Estimates, from a fitted model

Columns: ML-estimated elastic constant C44 [gigapascals]; ML-estimated atomic volume [Å³/atom]
tetragonal TlLaSe₂ (I4/mcm) | 21.0 31.0
cubic magnesium monohydride (Fm-3m) | 26.1 12.01
NaCdF3 | 17.9 13.73
Dy₂Mn₂S₇ | 34.3 20.1
PbMg₀.₁₄Nb₀.₈₆O₃ | 52 13.74
I₀.₈₆W₀.₁₄ | 9.8 37.7
CdH₂ | 14.0 12.43
Fe₃AgTe₂S₂ | 19.6 21.4
Yb3ScNi4Au | 33.9 18.13
TaB₁₂ | 264 7.54
Fe₀.₂₄Ni₀.₇₆ | 126 11.14
Cr₂SO₆ | 70 11.12
Hg₀.₄Sn₀.₆ | 11.0 26.2
Mn₂₃Ge₂₃Pd₅₄ | 68 14.72
Ti₀.₉Zr₀.₁B₁.₉₇ | 261 8.80
GdSc | 26.4 28.5
KF₀.₄₅I₀.₅₅ | 7.2 30.9
Co₁.₃Pt₀.₇ | 99 12.65
BaMg₀.₆₆Nb₀.₃₄O₃ | 72 13.78
YbTl₃ | 22.5 26.4
Zr₀.₉Ti₀.₁W₂O₈ | 27.9 17.40
Sm₃V₃WPbO₁₆ | 41.7 13.84
Mg₃Al₂C₃O₁₂ | 56 9.23
MgRuCl6 | 10.5 23.7
La₃Eu₂Ge₉C₁₂ | 33.8 16.36
Fe54Mn23O23 (Fm-3m) | 77 11.24
Dy7AlCo4Ge12 | 55 18.54
YbAlNi₂ | 48.8 15.22
ordered Rb₁.₅Na₀.₅SeO₄ | 14.6 17.35
B₀.₆Al₀.₂Co₆.₃₂W₀.₈₈ | 139 11.02
Eu₂Mn₄Al₃P₇ | 39.7 19.40
WPt₈ | 102 14.98